Machine-learning estimates, not calculations

monoclinic HfO2, Ba_Hf-La_Hf complex | ML-predicted HSE06 (remark: shallow levels aren't counted) | distance of the -1/-3 level below the conduction band: 3.83 eV